Learned estimates of DFT results (not calculations).

ML-DFT-r2SCAN run on Ba₃Ca₂MgMn₃Te₃O₆ in #14 finished: Debye characteristic temperature = 292 K
ML-DFT-r2SCAN run on SmInPd in #194 finished: Debye characteristic temperature = 205 K
ML-DFT-r2SCAN run on Sc₆Mg₂Co in #38 finished: Debye characteristic temperature = 340 K
ML-DFT-r2SCAN run on Zn₂InIrO₆ in #146 finished: Debye characteristic temperature = 421 K
ML-DFT-r2SCAN run on TiGa₂AlS₆ in #15 finished: Debye characteristic temperature = 418 K
ML-DFT-r2SCAN run on Mg5MnRh6 in Cmmm finished: Debye characteristic temperature = 420 K
ML-r2SCAN+rVV10 run on P₂S₃O₁₂ in #14 finished: Debye characteristic temperature = 320 K
ML-DFT-r2SCAN run on BSN2 in P63/mmc finished: Debye characteristic temperature = 510 K
ML-DFT-r2SCAN run on BaIPd₂ in #166 finished: Debye characteristic temperature = 153 K
ML-r2SCAN+rVV10 run on C₆H₈P₂ in #14 finished: Debye characteristic temperature = 291 K
ML-r2SCAN+U run on In₂NiF₆ in #225 finished: Debye characteristic temperature = 309 K
ML-DFT-r2SCAN run on Ta₂NiPd₉ in #123 finished: Debye characteristic temperature = 361 K